ML estimates for possibly hypothetical materials (not simulated directly).

* P21/c LaVO4(001) on R-3c Al2O3(0001), fit 2: ML-r²SCAN+rVV10 (remark: this method failed a lab check) work of separation 1.41 J/m²
* tetragonal SrAu2S4 (space group No. 88), migration of the Sr vacancy, ion charge: 1, path: the easiest: ML-r²SCAN on a learned potential's paths migration barrier 1.74 eV
* Hg5CdS6 (space group P31m), (11-20) surface: ML-DFT (r2SCAN) ionization potential 5.76 eV
* tetragonal Nb2FePd9 (space group No. 123): ML-DFT (r2SCAN) plasma frequency 2.21 eV
* SrB2Se4 (space group Cc), interstitial Sr, in the growth that favours it most: ML-r²SCAN+rVV10 with HSE06 band edges (remark: further charges may be stable) formation energy with Fermi level in mid gap 3.99 eV
* orthorhombic Y3GaS (space group No. 63), neutral Ga vacancy (V_Ga), at the Ga-rich extreme: ML-r²SCAN+rVV10 formation energy 2.57 eV
* P-3m1 La2O3(0001) on top of P63/mmc Ti2InN(0001): ML-r²SCAN+rVV10 (remark: this method failed a lab check) work of separation 2.45 J/m²
* tetragonal AgZn2GaO4 (001) surface (space group No. 121), from the bulk band edges: ML-hybrid DFT (HSE06) ionization potential 6.14 eV
* hexagonal V9Se14 (space group No. 175): ML-evGW0 predicted band gap 0.44 eV
* orthorhombic Sb4Al2Te9 (100) surface (space group No. 36): an ML model of the study of adsorption in HSE06 (starting from r²SCAN+rVV10's structures) adsorption energy of OH by HSE06 0.94 eV
* Mg(0001)–LiAlO2(100) interface: ML-r²SCAN+rVV10 with HSE06 band edges electron barrier 1.72 eV
* tetragonal K2MgZnF6 (space group No. 123), Zn/Mg site exchange, charge: 0: ML-DFT (r2SCAN) energy to exchange two nearby atoms 0.00 eV